Estimates, from a fitted model

# ML-estimated linear expansion coefficient [10⁻⁶/K]; ML-estimated room-temperature thermal conductivity [W/(m K)]; ML-estimated average atomic volume [Å³]; ML-estimated Debye temperature θ_D [K]; ML-estimated formation enthalpy [eV/atom]
InZr₂ 9.7 14.9 22.3 300 -0.39
V5GeAl2 9.8 6.0 14.22 460 -0.34
Sr6Si4C 14.9 1.32 28.3 280 -0.41
O₂₀P₄Si₅ 12.7 5.4 12.56 580 -2.83
GeTe₀.₉Se₀.₁ 15.1 1.26 26.9 210 -0.21
KO₂Yb 13.6 4.29 15.27 370 -3.01
Ba₄As₂.₄₇Bi₀.₁₃ 17.2 0.75 36.9 170 -1.23
tetragonal BO₄V (I4₁/amd, #141) 7.5 13.4 9.97 640 -2.45
Fe2GeH4S6 14.2 2.00 16.72 300 -0.42
Cr₀.₉₉Sb₁.₀₁O₄ 4.9 15.3 10.67 600 -1.96
Ba₂MoO₅ 13.6 1.64 15.92 310 -2.80
Si₀.₉₅Ge₀.₀₅O₂ 11.8 4.72 12.86 570 -3.08
trigonal Fe₂N₀.₆₅₈O₀.₀₁₅₇C₀.₂₄₆₃ (P3̄1m, #162) 17.8 5.7 9.86 450 -0.05
BrCa₂F₁₈RbTi₂ 17.3 1.10 15.63 270 -3.09
RhRu₂ 7.2 91 13.57 510 0.02
scheelite gadolinium lithium fluoride 13.4 4.32 12.34 360 -4.02